* Pm-3m FeCo(110) on I-42d ZnGeAs2(110): ML-r2SCAN+rVV10 with HSE06 band edges (remark: this method failed a lab check) Schottky barrier Φn 0.4 eV